Estimated by a model fitted to DFT

compound, functional, work of separation W_sep [J/m2]
Pmmn Cu3Al(021)/Fm-3m silver(110) stack, estimated r2SCAN+rVV10, 2.67